HoAs(100) [Fm3̄m]/ZrO₂(001) [P4₂/nmc] interface, lattice match 2 by ML-r2SCAN+rVV10 with HSE06 band edges (remark: this method failed a lab check; 4f levels left out) → Schottky barrier to the conduction band 1.11 eV
NiAlSiO₄(OH) (Pnma, #62) by ML-r2SCAN → estimated energy gap 3.09 eV
Mg3Be on amorphous Al2O3 by ML-r2SCAN (remark: a learned potential made the glass) → work of adhesion W_ad for rigid separation 1.71 J/m²
RuVS₄ (2L) by ML-r2SCAN+rVV10 (remark: this method failed a lab check) → ideal work of separation 0.378 J/m²
Al₀.₈₇₅Ga₀.₁₂₅P₀.₆₈₇₅Sb₀.₃₁₂₅/Al₀.₀₆₂₅In₀.₉₃₇₅As (substrate: Hg₀.₄₃₇₅Mg₀.₅₆₂₅Se(001)) by ML-HSE06 + SOC (remark: this method failed a lab check) → conduction band offset of In₀.₉₃₇₅Al₀.₀₆₂₅As with respect to Al₀.₈₇₅Ga₀.₁₂₅P₀.₆₈₇₅Sb₀.₃₁₂₅ -0.58 eV
AgZnGaTe3 (I-42d), (001) surface by ML-r2SCAN → E_surf 0.37 J/m²
GaN channel with a Nb₀.₆P₀.₄O₂.₅ dielectric by ML-r2SCAN with hybrid band edges (remark: a learned potential made the glass; this method failed a lab check) → conduction band offset of Nb₀.₆P₀.₄O₂.₅ with respect to GaN 1.25 eV
amorphous As16Ga75Te9 by ML-r2SCAN+rVV10 (remark: a learned potential made the glass) → modulus of elasticity 66 GPa
BaSmMg₂Al₂Pt₂ (P1, #1) by ML-r2SCAN → formation energy from the elements -0.79 eV/atom
F-43m ZnTe(110) on P21/c SrBiO3(10-1) by ML-r2SCAN+rVV10 (remark: this method failed a lab check) → work of separation W_sep 1.08 J/m²
Al₂O₃/Sr₃Mo interface by ML-r2SCAN (remark: a learned potential made the glass; this method failed a lab check) → EWF 3.29 eV
Na₂Mg₂O₃ (P2₁/c, #14) by ML-r2SCAN → effective mass of holes 4.4 mₑ
dicobalt germanide (P4/nmm, #129) by ML-r2SCAN → Drude plasma frequency 4.24 eV
Ag₂TlMnF₈ (C2/m, #12) by ML-r2SCAN+U → effective mass of holes 3.4 mₑ
AgBr(110) [Fm3̄m]/Ge(110) [Fd3̄m] heterojunction, lattice match 4 by ML-r2SCAN+rVV10 with HSE06 band edges → valence band offset of AgBr with respect to Ge -1.51 eV
Sr5Si2N6 (C2/m), (20-1) surface by ML-r2SCAN → ionization potential 2.09 eV
Ru₃Hf₄ (1 1 2) surface (Immm, #71) by ML-r2SCAN → O adsorption energy (r2SCAN) -2.93 eV
Hf₁₃Zn₄B₂₂ (Pmmm, #47) by ML-PBEsol → bulk modulus B_0 220 GPa
ScCu2TcAg2O8 (I-4m2) by ML-r2SCAN → effective mass of electrons 1.76 mₑ
PdCoO₂(011̄2) [R3̄m]/SrHBr(001) [P4/nmm] interface by ML-r2SCAN+rVV10 with HSE06 band edges (remark: this method failed a lab check) → Schottky barrier to the conduction band 2.55 eV
amorphous B₀.₆₈Zn₀.₂₃P₀.₀₉O₁.₄₈ by ML-r2SCAN+rVV10 (remark: a learned potential made the glass) → modulus of elasticity 46.6 GPa
VCuSi (P21/c) by ML-r2SCAN → Drude plasma frequency 1.83 eV
Ti₅B₆ (1 3 1) surface (Cmmm, #65) by ML-r2SCAN → E_surf 3.06 J/m²
amorphous Ag32Si6Se62 by ML-r2SCAN+rVV10 (remark: a learned potential made the glass) → formation energy per atom -0.08 eV/atom